the Y-Pt-Ga compound Y$_{2}$Pt$_{3}$Ga [R$\bar{3}$m] was studied in ML-DFT-r2SCAN, where its plasma frequency equals 4.75 eV.

Within ML-DFT-r2SCAN, the Sr-Ag-Zn compound SrAgZn$_{2}$ [R3m] is found to have a plasma frequency of 5.89 eV.

Y$_{2}$AlIn$_{4}$Pt$_{2}$Rh$_{3}$ [Pmma] was studied in ML-DFT-r2SCAN, where its plasma frequency equals 3.76 eV.

the Ba-In-Ga compound BaIn$_{4}$Ga$_{6}$ [P$\bar{6}$m2] was studied in ML-DFT-r2SCAN, where its plasma frequency equals 5.37 eV.